{"formula": "AlAs8Pr7", "sg": "No. 216", "xc": "ML-r2SCAN+rVV10", "average linear thermal expansion coefficient at 300 K [10⁻⁶/K]": 9.3}
{"formula": "IrN4Ti6", "sg": "No. 63", "xc": "ML-r²SCAN", "bulk modulus K [GPa]": 250}
{"formula": "amorphous As13Sb21Te39Se27", "xc": "ML-r2SCAN+rVV10", "remark": "a learned potential made the glass", "energy of formation ΔEf [eV atom⁻¹]": -0.01}
{"formula": "amorphous Hf81Ti19 oxide", "xc": "ML-r2SCAN+rVV10", "remark": "a learned potential made the glass", "Young's modulus of elasticity [GPa]": 147}
{"formula": "bcc Ta(111) contact on monoclinic Zn2V2O7(110)", "xc": "ML-r2SCAN+rVV10 with HSE06 band edges", "remark": "this method failed a lab check", "electron Schottky barrier [eV]": 0.30}
{"formula": "glassy silicon titanium boron oxide (Ti/(Si+Ti+B) = 0.24, B/(Si+Ti+B) = 0.19)", "xc": "ML-r2SCAN with HSE06's shift", "remark": "a learned potential made the glass; this method failed a lab check", "predicted band gap energy by the Tauc method [eV]": 4.89}
{"formula": "TaRu deposited on β-Ga2O3(100)", "xc": "ML-r2SCAN with HSE06 band edges", "remark": "this method failed a lab check", "electron Schottky barrier [eV]": 0.36}
{"formula": "B4CTi3", "sg": "No. 166", "xc": "ML-r²SCAN", "room-temperature resistivity [uOhm cm]": 8.7}
{"formula": "BaTiO3/Ba0.5Sr0.5TiO3 interface, strained to KNb0.5Sb0.5O3 (001)", "xc": "an ML model of a dielectric-dependent hybrid with spin–orbit coupling", "remark": "this method failed a lab check", "barrier height for holes going from BaTiO3 to Ba0.5Sr0.5TiO3 [eV]": 0.00}
{"formula": "BiCd2Sb (011) surface", "sg": "No. 19", "xc": "ML-r²SCAN", "vacuum work function [eV]": 4.38}
{"formula": "orthorhombic YCuS2(100) grown on rhombohedral GeTe(11-20)", "xc": "ML-r2SCAN+rVV10 with HSE06 band edges", "barrier height for holes going from YCuS2 to GeTe [eV]": -1.38}
{"formula": "a-ZrO2–Nb3Mg interface", "xc": "ML-r²SCAN", "remark": "a learned potential made the glass", "unrelaxed W_sep [J/m2]": 2.43}
{"formula": "GeN6Sn2Zn3", "sg": "No. 55", "xc": "ML-r2SCAN+rVV10", "bulk modulus K [GPa]": 168}
{"formula": "CLa5S3 (10-11) surface", "sg": "No. 193", "xc": "ML-r²SCAN", "surface energy per unit area [J/m2]": 0.81}
{"formula": "CuMn2Sb3 (112) surface", "sg": "No. 115", "xc": "ML-r2SCAN+rVV10", "surface energy per unit area [J/m2]": 0.80}
{"formula": "Sc5Sn3 deposited on AlN(000-1)", "xc": "ML-r²SCAN", "interfacial energy γ [J/m2]": 1.53}
{"formula": "ZnSSe (Se fraction 0.4375)/AlAs interface, strained to Si (001)", "xc": "ML-HSE06 with spin–orbit coupling", "remark": "this method failed a lab check", "barrier height for electrons going from ZnS0.5625Se0.4375 to AlAs [eV]": -0.05}
{"formula": "B2F2O7P2 (01-2) surface", "sg": "No. 1", "case": "from the bulk band edges", "xc": "ML-r²SCAN", "IP [eV]": 10.02}
{"formula": "InMgN3Si", "sg": "No. 102", "xc": "ML-HSE", "predicted band gap [eV]": 2.87}
{"formula": "amorphous B53Si31K16 oxide", "xc": "ML-r2SCAN with HSE06's shift", "remark": "a learned potential made the glass; this method failed a lab check", "predicted band gap energy by the Tauc method [eV]": 7.23}
{"formula": "P4/nmm TaMoN(001) on R-3m Ba3V2O8(01-12)", "xc": "ML-r2SCAN+rVV10 with HSE06 band edges", "remark": "this method failed a lab check", "electron Schottky barrier [eV]": 0.62}
{"formula": "Mo(110) on CaCO3(10−14) (calcite structure)", "xc": "ML-r2SCAN+rVV10 with HSE06 band edges", "electron Schottky barrier [eV]": 3.02}
{"formula": "Au5Mg5Pd2SbTl", "sg": "No. 166", "xc": "ML-r²SCAN", "predicted band gap [eV]": 0.00}
{"formula": "GeNi2Pb", "sg": "No. 156", "xc": "ML-r²SCAN", "room-temperature resistivity [uOhm cm]": 12.7}
{"formula": "Ca7F20Sb2", "sg": "No. 2", "xc": "ML-r2SCAN+rVV10", "total (electronic + ionic) dielectric constant": 11.1}
{"formula": "Mo5Si6V5", "sg": "No. 38", "xc": "ML-r²SCAN", "ΔHf [eV atom⁻¹]": -0.51}
{"formula": "Ge3Ir2S3", "sg": "No. 148", "case": "As_S center", "xc": "ML-r2SCAN with HSE06 band edges", "remark": "further charges may be stable", "acceptor ionization energy (0/-1) [eV]": 0.00}
{"formula": "Cu2ZnSiSe4", "sg": "I-4", "case": "neutral Si vacancy, Si-rich", "xc": "ML-r²SCAN", "E_f [eV]": 2.89}
{"formula": "AgAu4Ca", "sg": "No. 69", "xc": "ML-r²SCAN", "predicted band gap [eV]": 0.00}
{"formula": "C6LaSn", "sg": "No. 161", "xc": "ML-r²SCAN", "total (electronic + ionic) dielectric constant": 17.1}
{"formula": "PbTiO3/LaAlO3 interface, strained to KTaO3 (001)", "xc": "an ML model of a dielectric-dependent hybrid with spin–orbit coupling", "remark": "this method failed a lab check", "barrier height for holes going from PbTiO3 to LaAlO3 [eV]": 1.06}
{"formula": "BiNaO7RbU", "sg": "No. 11", "xc": "ML-r²SCAN", "direction-averaged phonon thermal conductivity of the isotopically pure crystal at 300 K from the Boltzmann transport equation with r2SCAN [W/m-K]": 1.53}